Rough figures, taken from calculations and perturbed at random.

Here the highest transition state energy for dopant hopping for Ge migration by the vacancy mechanism in Al2O3 (C2/m, θ-phase, on Al's site, paired with a vacancy of Al, charge -2) is given by approximate HSE06 as 2.81 eV.
The approximate r2SCAN number for the highest transition state energy for dopant hopping of diffusion of the Sc_{Zn}-Va_{Zn} complex in zinc blende ZnS (-1 charge state) is 0.27 eV.
The highest transition state energy for dopant hopping for diffusion of the Cu_{Be}-Va_{Be} complex in wurtzite BeO (-2 charge state, unpaired electrons: 1), according to approximate HSE06, is 0.33 eV.
The approximate r2SCAN result for the highest transition state energy for dopant hopping of diffusion of the Zr_{Y}-Va_{Y} complex in bixbyite Y₂O₃ (-2 charge state) is about 3.3 eV.
We consider diffusion of the Bi_{Si}-Va_{Si} complex in 3C-SiC (neutral, unpaired electrons: 1) (remark: The lowest form's or the saddle's largest moves, in the smaller cell and then in HSE06, add up to over 0.8 Å, so HSE06's value is less sure), for which the approximate r2SCAN highest transition state energy for dopant hopping is 4.59 eV.
Going by approximate r2SCAN, the highest transition state energy for dopant hopping for diffusion of the Mo_{Pt}-Va_{Pt} complex in fcc Pt should be about 3.06 eV.
